Estimated by a model fitted to DFT

With ML-r²SCAN+rVV10, we obtain for the Si-ended La2SiO5(010)–Pt3Sn(111) interface (remark: this method failed a lab check: a work of adhesion's change between two substrates) a work of separation of 0.9 J/m².